Surrogate-model predictions

Compound	Method	Remark	Ideal work of separation (W_sep) [J/m^2]
face-centered cubic Rh (100) on tetragonal SrMoO4 (001)	ML-r²SCAN+rVV10	this method failed a lab check: work of separation	1.19